Estimated by a model fitted to DFT

## P4/mmm NbRu(110) on I4/mmm VNi3(112)
ML-estimated r²SCAN+rVV10 results
work of separation per unit area: 5.09 J/m²

## YMg(100)/Al(111)
ML-estimated r²SCAN+rVV10 results
work of separation per unit area: 2.41 J/m²

## SrTl(110)/HfN(100)
ML-estimated r²SCAN+rVV10 results
work of separation per unit area: 1.26 J/m²

## BaSnO3(100)/LiI(100)
ML-estimated r²SCAN+rVV10 results
work of separation per unit area: 1.21 J/m²

## PtSe2(0001)/TiSe2(0001)
ML-estimated r²SCAN+rVV10 results
work of separation per unit area: 0.42 J/m²

## Sb(0001)/SiC(110) [F-43m]
ML-estimated r²SCAN+rVV10 results
remark: this method failed a lab check: work of separation
work of separation per unit area: 1.35 J/m²

## PrMg(110)/TiC(100)
ML-estimated r²SCAN+rVV10 results
work of separation per unit area: 2.21 J/m²

## SrS(100)/BaBiO3(111)
ML-estimated r²SCAN+rVV10 results
work of separation per unit area: 0.78 J/m²

## Mo(110)/TiSi-terminated Ti5Si3(0001) (Mn5Si3 structure) interface
ML-estimated r²SCAN+rVV10 results
remark: this method has passed no lab check, and failed one on pairs that react
interface separation energy: 4.5 J/m²

## NiSb2(101)/TmIn3(110)
ML-estimated r²SCAN+rVV10 results
work of separation per unit area: 1.62 J/m²

## ScNi2(111)/Ca2PI(0001)
ML-estimated r²SCAN+rVV10 results
remark: this method failed a lab check: work of separation
work of separation per unit area: 0.62 J/m²

## Ta(100)/TaMoN(001)
ML-estimated r²SCAN+rVV10 results
work of separation per unit area: 2.72 J/m²

## YPd3(100)/AlInAs2(001) [zincblende (100)]
ML-estimated r²SCAN+rVV10 results
remark: this method failed a lab check: work of separation
work of separation per unit area: 2.04 J/m²

## Pt2Ge(10-10)/Ti2N(111)
ML-estimated r²SCAN+rVV10 results
work of separation per unit area: 4.37 J/m²

## Nb(100)/Pt(100)
ML-estimated r²SCAN+rVV10 results
work of separation per unit area: 5.47 J/m²

## Ce(111) on Co-ended CoSi(111) (FeSi structure)
ML-estimated r²SCAN+rVV10 results
remark: this method has passed no lab check, and failed one on pairs that react
interface separation energy: 3.33 J/m²

## MoSi2(001)/Ca2Ta2O7(100)
ML-estimated r²SCAN+rVV10 results
remark: this method failed a lab check: work of separation
work of separation per unit area: 1.16 J/m²

## Al(110)/BaBr2(001)
ML-estimated r²SCAN+rVV10 results
remark: this method failed a lab check: work of separation
work of separation per unit area: 0.34 J/m²

## P-3m1 Pd3P2S8(0001) on P63/mmc WSe2(0001)
ML-estimated r²SCAN+rVV10 results
work of separation per unit area: 0.15 J/m²

## Pm-3m TiRe(111) on P63/mmc Ti2GaN(10-10)
ML-estimated r²SCAN+rVV10 results
work of separation per unit area: 2.84 J/m²

## I4/mmm Gd2BiO2(001) on I4/mmm Ba2SnO4(001)
ML-estimated r²SCAN+rVV10 results
remark: this method failed a lab check: work of separation
work of separation per unit area: 1.44 J/m²

## Fm-3m HoTe(100) on I-42d CdSiAs2(101)
ML-estimated r²SCAN+rVV10 results
remark: this method failed a lab check: work of separation
work of separation per unit area: 0.74 J/m²

## Sc(0001)/Pd2Si(0001) (Fe2P structure) interface
ML-estimated r²SCAN+rVV10 results
remark: this method has passed no lab check, and failed one on pairs that react
interface separation energy: 3.75 J/m²

## InSiTe3(0001)/Rb2Te(111)
ML-estimated r²SCAN+rVV10 results
work of separation per unit area: 0.25 J/m²

## Hf3Si2(100)/Mo2N(100)
ML-estimated r²SCAN+rVV10 results
work of separation per unit area: 3.4 J/m²

## P21/c Ca3WO6(10-1) on R3c BiFeO3(11-20)
ML-estimated r²SCAN+rVV10 results
work of separation per unit area: 2.53 J/m²

## R-3m Pt3Te4(0001) on P63/mmc Ti3Al(10-10)
ML-estimated r²SCAN+rVV10 results
work of separation per unit area: 2.19 J/m²

## TiSi2(001) [Fddd]/In4Se3(010)
ML-estimated r²SCAN+rVV10 results
remark: this method failed a lab check: work of separation
work of separation per unit area: 0.67 J/m²

## NaInSe2(10-14)/SrCl2(110)
ML-estimated r²SCAN+rVV10 results
work of separation per unit area: 0.38 J/m²

## ThO2(111)/BaO2H2(001)
ML-estimated r²SCAN+rVV10 results
work of separation per unit area: 0.97 J/m²

## Ni3Ge(111)/LiPd(0001)
ML-estimated r²SCAN+rVV10 results
work of separation per unit area: 2.93 J/m²

## Ag(001)/TaSi2(10−11) (C40 structure) interface
ML-estimated r²SCAN+rVV10 results
remark: this method has passed no lab check, and failed one on pairs that react
interface separation energy: 2.26 J/m²